# Approximate values from a learned model for possibly hypothetical materials (not first-principles results)

a-Si64N15Ga21 (mass density 2.785 g cm⁻³); ML-r2SCAN+rVV10 (remark: a learned potential made the glass); modulus of elasticity in tension: 149 GPa
amorphous Si68B32 at 2.189 g/cm³; ML-r2SCAN+rVV10 (remark: a learned potential made the glass); modulus of elasticity in tension: 123 GPa